| Crystal | Theory | Remark | Result |
|---|---|---|---|
| gallium nitride/a-Ga0.8Ho0.2O1.5 interface | ML-r2SCAN with hybrid band edges | a learned potential made the glass; this method failed a lab check; 4f levels left out | conduction band offset (CBO, Ga0.8Ho0.2O1.5 relative to GaN) 0.6 eV |
| amorphous Ho0.7Mg0.3O1.35 on monolayer MoS2 | ML-r2SCAN with hybrid band edges | a learned potential made the glass; this method failed a lab check; 4f levels left out | conduction band offset (CBO, Ho0.7Mg0.3O1.35 relative to MoS2) 3.3 eV |
| 4H-SiC/a-Be0.7Mg0.3O interface | ML-r2SCAN with hybrid band edges | a learned potential made the glass; this method failed a lab check | conduction band offset (CBO, Be0.7Mg0.3O1 relative to 4H-SiC) 1.3 eV |
| 4H-SiC/a-Hf0.6Sc0.4O1.8 interface | ML-r2SCAN with hybrid band edges | a learned potential made the glass; this method failed a lab check | conduction band offset (CBO, Hf0.6Sc0.4O1.8 relative to 4H-SiC) 0.8 eV |
| amorphous Al0.8Ca0.2O1.02N0.25 on InP | ML-r2SCAN with hybrid band edges | a learned potential made the glass; this method failed a lab check | conduction band offset (CBO, Al0.8Ca0.2O1.02N0.25 relative to InP) 2.5 eV |
| amorphous Ga0.5Sr0.5O0.91N0.23 on 4H-SiC | ML-r2SCAN with hybrid band edges | a learned potential made the glass; this method failed a lab check | conduction band offset (CBO, Ga0.5Sr0.5O0.91N0.23 relative to 4H-SiC) -0.6 eV |
| amorphous Ta0.8Nb0.2O1.52N0.65 on 4H-SiC | ML-r2SCAN with hybrid band edges | a learned potential made the glass; this method failed a lab check | conduction band offset (CBO, Ta0.8Nb0.2O1.52N0.65 relative to 4H-SiC) -0.4 eV |
| amorphous Ta0.8Al0.2O2.3 on GaN | ML-r2SCAN with hybrid band edges | a learned potential made the glass; this method failed a lab check | conduction band offset (CBO, Ta0.8Al0.2O2.3 relative to GaN) 1.5 eV |
| 4H-SiC/a-La0.7Ti0.3ON0.43 interface | ML-r2SCAN with hybrid band edges | a learned potential made the glass; this method failed a lab check | conduction band offset (CBO, La0.7Ti0.3O1N0.43 relative to 4H-SiC) -0.1 eV |
| 4H-SiC/a-Dy2O3 interface | ML-r2SCAN with hybrid band edges | a learned potential made the glass; this method failed a lab check; 4f levels left out | conduction band offset (CBO, Dy2O3 relative to 4H-SiC) -0.3 eV |
| silicon/a-Si0.7Al0.3O1.13N0.48 interface | ML-r2SCAN with hybrid band edges | a learned potential made the glass; this method failed a lab check | conduction band offset (CBO, Si0.7Al0.3O1.13N0.48 relative to Si) 2.1 eV |
| 4H-SiC/a-Ti0.9Ho0.1O1.95 interface | ML-r2SCAN with hybrid band edges | a learned potential made the glass; this method failed a lab check; 4f levels left out | conduction band offset (CBO, Ti0.9Ho0.1O1.95 relative to 4H-SiC) -0.4 eV |
| gallium nitride/a-Sc2Hf2O7 interface | ML-r2SCAN with hybrid band edges | a learned potential made the glass; this method failed a lab check | conduction band offset (CBO, Sc2Hf2O7 relative to GaN) 1.8 eV |
| amorphous AlGaO3 on Si | ML-r2SCAN with hybrid band edges | a learned potential made the glass; this method failed a lab check | conduction band offset (CBO, AlGaO3 relative to Si) 0.2 eV |
| gallium nitride/a-Zr0.7Sr0.3O1.7 interface | ML-r2SCAN with hybrid band edges | a learned potential made the glass; this method failed a lab check | conduction band offset (CBO, Zr0.7Sr0.3O1.7 relative to GaN) 1.7 eV |
| silicon/a-Ge0.7Zr0.3O1.3 interface | ML-r2SCAN with hybrid band edges | a learned potential made the glass; this method failed a lab check | conduction band offset (CBO, Ge0.7Zr0.3O1.3 relative to Si) 1.0 eV |
| silicon/a-Ba0.6Ta0.4O1.6 interface | ML-r2SCAN with hybrid band edges | a learned potential made the glass; this method failed a lab check | conduction band offset (CBO, Ba0.6Ta0.4O1.6 relative to Si) 1.4 eV |
| amorphous Al0.9Zr0.1O1.33N0.15 on monolayer MoS2 | ML-r2SCAN with hybrid band edges | a learned potential made the glass; this method failed a lab check | conduction band offset (CBO, Al0.9Zr0.1O1.33N0.15 relative to MoS2) 2.2 eV |
| gallium nitride/a-Sm0.6Hf0.4S1.7 interface | ML-r2SCAN with hybrid band edges | a learned potential made the glass; this method failed a lab check; 4f levels left out | conduction band offset (CBO, Sm0.6Hf0.4S1.7 relative to GaN) 0.8 eV |
| amorphous Ga2O3 on InGaP2 | ML-r2SCAN with hybrid band edges | a learned potential made the glass; this method failed a lab check | conduction band offset (CBO, Ga2O3 relative to InGaP2) -0.1 eV |
| 1L molybdenum disulfide/a-Zr0.8Sr0.2O1.8 interface | ML-r2SCAN with hybrid band edges | a learned potential made the glass; this method failed a lab check | conduction band offset (CBO, Zr0.8Sr0.2O1.8 relative to MoS2) 2.7 eV |
| 1L tungsten diselenide/a-B0.8Al0.2O1.5 interface | ML-r2SCAN with hybrid band edges | a learned potential made the glass; this method failed a lab check | conduction band offset (CBO, B0.8Al0.2O1.5 relative to WSe2) 2.5 eV |
| 4H-SiC/a-Tb2Ti2O7 interface | ML-r2SCAN with hybrid band edges | a learned potential made the glass; this method failed a lab check; 4f levels left out | conduction band offset (CBO, Tb2Ti2O7 relative to 4H-SiC) -0.2 eV |
| amorphous Ca2Ga2O5 on monolayer WSe2 | ML-r2SCAN with hybrid band edges | a learned potential made the glass; this method failed a lab check | conduction band offset (CBO, Ca2Ga2O5 relative to WSe2) 1.5 eV |
| amorphous Y0.8Be0.2O1.4 on 4H-SiC | ML-r2SCAN with hybrid band edges | a learned potential made the glass; this method failed a lab check | conduction band offset (CBO, Y0.8Be0.2O1.4 relative to 4H-SiC) 0.3 eV |
| silicon/a-Sn0.8Ga0.2O1.9 interface | ML-r2SCAN with hybrid band edges | a learned potential made the glass; this method failed a lab check | conduction band offset (CBO, Sn0.8Ga0.2O1.9 relative to Si) -1.4 eV |
| amorphous B0.6Ta0.4O1.9 on monolayer MoSe2 | ML-r2SCAN with hybrid band edges | a learned potential made the glass; this method failed a lab check | conduction band offset (CBO, B0.6Ta0.4O1.9 relative to MoSe2) 1.0 eV |
| amorphous Zr0.6Be0.4O1.6 on InSb | ML-r2SCAN with hybrid band edges | a learned potential made the glass; this method failed a lab check | conduction band offset (CBO, Zr0.6Be0.4O1.6 relative to InSb) 3.1 eV |
| InGaSb2/a-Al0.5Ga0.5O1.09N0.27 interface | ML-r2SCAN with hybrid band edges | a learned potential made the glass; this method failed a lab check | conduction band offset (CBO, Al0.5Ga0.5O1.09N0.27 relative to InGaSb2) 1.6 eV |
| Ga2AsSb/a-Si0.9Y0.1N1.3 interface | ML-r2SCAN with hybrid band edges | a learned potential made the glass; this method failed a lab check | conduction band offset (CBO, Si0.9Y0.1N1.3 relative to Ga2AsSb) 2.3 eV |
| 1L molybdenum disulfide/a-Ta0.7Sc0.3O2.2 interface | ML-r2SCAN with hybrid band edges | a learned potential made the glass; this method failed a lab check | conduction band offset (CBO, Ta0.7Sc0.3O2.2 relative to MoS2) 1.5 eV |
| 4H-SiC/a-Hf0.5Mg0.5O0.91N0.39 interface | ML-r2SCAN with hybrid band edges | a learned potential made the glass; this method failed a lab check | conduction band offset (CBO, Hf0.5Mg0.5O0.91N0.39 relative to 4H-SiC) 0.1 eV |